Within ML-r2SCAN+SOC, VCd$_{9}$BiS$_{6}$Cl$_{6}$O$_{4}$ in P2$_{1}$/c, no. 14 is found to have a conduction spin splitting coefficient α of 0.000 eV Å.
Within ML-r2SCAN+U and HSE06, Rb4Cs2Fe2O5 in Cmcm is found to have a strongest infrared line's intensity of 1142 km/mol.
Within ML-r2SCAN shifted to the HSE06 gap, BiInS3 in Pna21 is found to have a birefringence at 589 nm of 0.12.
Within ML-DFT (r2SCAN), Y$_{3}$Mn$_{3}$Ag$_{3}$SnS$_{11}$ in R$\bar{3}$m, no. 166 (at 300 K) is found to have a frequency below which heat is carried (50%) of 37 cm-1.